Machine-learning estimates, not calculations

Calculations on Na on Hf's site next to Si on Hf's site in monoclinic HfO2 (space group P21/c) with estimated hybrid DFT (HSE06) (remark: shallow levels aren't counted) yield a transition level above valence band (0/-1) of 0.9 eV.